Values estimated by a neural network for real and hypothetical materials (not first-principles results)

| Formula | Space group | Functional | Remark | Result |
|---|---|---|---|---|
| SrHf$_3$Hg$_2$Br$_{18}$ | Cc, No. 9 | ML-r2SCAN+rVV10 and r2SCAN | - | conduction-band Fröhlich electron–phonon coupling constant 4.1 |
| LiDyMo$_2$O$_8$ | P2/c, No. 13 | ML-DFT-r2SCAN | 4f levels left out | predicted ∂E$_g$/∂(ln V) 0.44 eV |
| LuAuAl | P$\bar{6}$2m, No. 189 | ML-DFT-r2SCAN | - | longitudinal acoustic velocity 3.95 km s⁻¹ |
| VFe3Ni19Sb28Os7 | C2/m | ML-DFT-r2SCAN | - | real dielectric function ε$_1$(633 nm) 1.6 |